Rh2P/AlSb (001)
functional: ML-DFT-r2SCAN
areal energy density of the interface: 0.43 J/m²

NiGa on ZnO(0001)
functional: ML-DFT-r2SCAN
areal energy density of the interface: 1.14 J/m²

V3Rh/4H-SiC (000-1)
functional: ML-DFT-r2SCAN
areal energy density of the interface: 1.74 J/m²

HfPt3 on α-Ga2O3(0001)
functional: ML-DFT-r2SCAN
areal energy density of the interface: 0.84 J/m²